1. Th8Co3RhO4 [R-3m, rhombohedral], neutral Co vacancy (VCo), cobalt chemical potential at its upper limit: ML-r²SCAN+rVV10 defect formation energy 1.19 eV
2. Ca6TaIn6N2 [C2/m], neutral Ca vacancy, Ca-rich: ML-r²SCAN defect formation energy 2.32 eV
3. MgCd2ZnS4 [I-4, tetragonal], neutral S vacancy (VS), sulfur chemical potential at its upper limit: ML-r²SCAN+rVV10 defect formation energy 3.38 eV
4. Ac3SbSe3 [R3c], neutral Se vacancy, Se-rich: ML-r²SCAN defect formation energy 4.55 eV
5. Li2Mg2SbAs [I-42d], neutral Sb vacancy, Sb-rich: ML-r²SCAN+rVV10 defect formation energy 3.98 eV
6. VPd14Zn [P4/mmm, tetragonal], neutral Zn vacancy (Vac_Zn), zinc chemical potential at its upper limit: ML-r²SCAN defect formation energy 2.54 eV
7. Zn2CO4 [Pnma], neutral Zn vacancy, Zn-rich: ML-r²SCAN defect formation energy 6.66 eV
8. LiLuSe2 [P6_3/m, hexagonal], neutral Se vacancy (VSe), selenium chemical potential at its upper limit: ML-r²SCAN+rVV10 defect formation energy 4.81 eV
9. Ca2Ti7O16 [Cm, monoclinic], neutral O vacancy (VO), oxygen chemical potential at its upper limit: ML-r²SCAN defect formation energy 4.90 eV
10. Ba7Sn12B12 [R-3m, rhombohedral], neutral B vacancy (VB), boron chemical potential at its upper limit: ML-r²SCAN defect formation energy 1.83 eV
11. Cu2TiAl [Fm-3m, cubic], neutral Cu vacancy (VCu), copper chemical potential at its upper limit: ML-r²SCAN defect formation energy 0.74 eV
12. Ta4NbC5 [R-3m, rhombohedral], neutral C vacancy (VC), carbon chemical potential at its upper limit: ML-r²SCAN defect formation energy 0.12 eV